Task: estimate the ML-r2SCAN+rVV10 result for I-42d CdSnAs2(101) on I-42m V3S(101) (remark: this method failed a lab check).
Answer: ideal work of separation 2.2 J/m²